These calculated values have been blurred a little, so none is exact

monoclinic ZrO2 in P21/c, No. 14, H-N pair (H_i–N_O) by approximate hybrid DFT (HSE06) → complex binding energy (Fermi energy at the conduction band edge, positive means attraction) -0.36 eV
baddeleyite-type HfO2, N-H pair (N_i–H_i) by approximate hybrid DFT (HSE06) (remark: H_i–N_i can rearrange into a lower defect) → E_CBM - E(+3/+2) 3.89 eV
CuAu-I ordered GaInAs2 in P-4m2, No. 115, H-Te pair (H_i–Te_As), an ordered alloy by approximate hybrid DFT (HSE06) (remark: the host may rearrange around Te_As–H_i(0)) → complex binding energy (Fermi energy at the conduction band edge, positive means attraction) 0.52 eV
alpha-quartz SiO2, Ga-C pair (GaSi–CO) by approximate hybrid DFT (HSE06) (remark: C_O–Ga_Si can rearrange into a lower defect) → E(0/-1) - E_VBM 4.29 eV